Estimated by a model fitted to DFT

ML-r²SCAN+rVV10 run on LuMg (100) [Pm-3m] on a ZrSiSe (001) [P4/nmm] substrate finished: separation work = 2.17 J m-2
ML-r²SCAN+rVV10 run on Ti2GaN (0001) [P63/mmc] on a CuSe2 (010) [Pnnm] substrate finished: separation work = 3.8 J m-2